ML-r2SCAN with HSE06's shift predicts that amorphous Ti0.63Nb0.19Hf0.18Ox (remark: a learned potential made the glass; this method failed a lab check) has a predicted E_Tauc of 4.1 eV. ML-r2SCAN with HSE06's shift gives amorphous La0.62Ba0.38Ox (remark: a learned potential made the glass; this method failed a lab check) a predicted E_Tauc of 4.3 eV. ML-r2SCAN with HSE06's shift gives amorphous Al0.55Si0.41Ti0.04Ox (remark: a learned potential made the glass; this method failed a lab check) a predicted E_Tauc of 4.6 eV. ML-r2SCAN with HSE06's shift predicts that amorphous Zr0.62Ba0.22Nb0.16Ox (remark: a learned potential made the glass; this method failed a lab check) has a predicted E_Tauc of 4.8 eV. ML-r2SCAN with HSE06's shift predicts that amorphous B78Y22 oxide (remark: a learned potential made the glass; this method failed a lab check) has a predicted E_Tauc of 6.9 eV. ML-r2SCAN with HSE06's shift predicts that amorphous W0.49Mg0.29Si0.12K0.1Ox (remark: a learned potential made the glass; this method failed a lab check) has a predicted E_Tauc of 4.5 eV. ML-r2SCAN with HSE06's shift predicts that amorphous aluminum lanthanum yttrium oxynitride (Al0.87La0.07Y0.06O1.147N0.235) (remark: a learned potential made the glass; this method failed a lab check) has a predicted E_Tauc of 5.2 eV. ML-r2SCAN with HSE06's shift predicts that amorphous Hf88Ta6Si6 oxide (remark: a learned potential made the glass; this method failed a lab check) has a predicted E_Tauc of 5.3 eV. ML-r2SCAN with HSE06's shift predicts that amorphous Sb21As7Ge4Te68 (remark: a learned potential made the glass; this method failed a lab check) has a predicted E_Tauc of 0.6 eV. ML-r2SCAN with HSE06's shift gives amorphous zirconium titanium oxide (Ti/(Zr+Ti) = 0.07) (remark: a learned potential made the glass; this method failed a lab check) a predicted E_Tauc of 4.7 eV. ML-r2SCAN with HSE06's shift predicts that amorphous Si78B22 oxynitride with 47% N (remark: a learned potential made the glass; this method failed a lab check) has a predicted E_Tauc of 5.1 eV. ML-r2SCAN with HSE06's shift gives amorphous Bi0.45Ta0.45Ge0.1Ox (remark: a learned potential made the glass; this method failed a lab check) a predicted E_Tauc of 4.1 eV. ML-r2SCAN with HSE06's shift predicts that amorphous La0.6Sc0.16Al0.16Zr0.08Ox (remark: a learned potential made the glass; this method failed a lab check) has a predicted E_Tauc of 5.3 eV. ML-r2SCAN with HSE06's shift gives amorphous In0.37Te0.37S0.26 (remark: a learned potential made the glass; this method failed a lab check) a predicted E_Tauc of 1.0 eV. ML-r2SCAN with HSE06's shift predicts that amorphous Y0.7Zr0.15Nb0.15Ox (remark: a learned potential made the glass; this method failed a lab check) has a predicted E_Tauc of 4.6 eV. ML-r2SCAN with HSE06's shift predicts that amorphous Y0.78P0.15Na0.07Ox (remark: a learned potential made the glass; this method failed a lab check) has a predicted E_Tauc of 5.5 eV. ML-r2SCAN with HSE06's shift predicts that amorphous tin tantalum oxynitride (Sn0.52Ta0.48O1.051N0.793) (remark: a learned potential made the glass; this method failed a lab check) has a predicted E_Tauc of 2.8 eV. ML-r2SCAN with HSE06's shift gives amorphous Zr54Si21Ta16Co9 oxide (remark: a learned potential made the glass; this method failed a lab check) a predicted E_Tauc of 4.9 eV. ML-r2SCAN with HSE06's shift predicts that amorphous Se70B12Al9Zr9 oxide (remark: a learned potential made the glass; this method failed a lab check) has a predicted E_Tauc of 4.6 eV. ML-r2SCAN with HSE06's shift predicts that amorphous Te0.48Ge0.26Si0.17S0.09 (remark: a learned potential made the glass; this method failed a lab check) has a predicted E_Tauc of 0.8 eV. ML-r2SCAN with HSE06's shift gives amorphous Se0.68Si0.21S0.11 (remark: a learned potential made the glass; this method failed a lab check) a predicted E_Tauc of 1.9 eV. ML-r2SCAN with HSE06's shift gives amorphous silicon niobium oxynitride (Si0.89Nb0.11O1.394N0.44) (remark: a learned potential made the glass; this method failed a lab check) a predicted E_Tauc of 3.9 eV. ML-r2SCAN with HSE06's shift gives amorphous scandium hafnium oxynitride (Sc0.57Hf0.43O1.063N0.434) (remark: a learned potential made the glass; this method failed a lab check) a predicted E_Tauc of 3.7 eV. ML-r2SCAN with HSE06's shift predicts that amorphous Ba0.42Ge0.29Se0.29 (remark: a learned potential made the glass; this method failed a lab check) has a predicted E_Tauc of 1.8 eV.